Estimated by a model fitted to DFT

According to ML-HSE06, the B-on-Zr substitution in the first coordination shell of F substituting for O in HfZrO4 (Pc) (an ordered alloy) has a binding energy (positive if they attract) (B_Zr(+1) + F_O(+1) → B_Zr–F_O(+2)) of 0.54 eV. At the ML-estimated HSE06 level, substitutional Ta on the Hf site and Si occupying one O site side by side in monoclinic HfO2 (P21/c) shows a binding energy of the pair in charge state +7 of -1.27 eV. According to ML-HSE06, Cl in place of one Te atom next to Fe on the Zn site in sphalerite ZnTe has an association energy for Cl_Te(-1) + Fe_Zn(0) → Cl_Te–Fe_Zn(-1) of 0.51 eV. At the surrogate HSE06 level, a single Fe interstitial directly beside one Ta atom in place of a host Al atom in α-Al2O3 shows a binding energy of the neutral pair of 1.21 eV.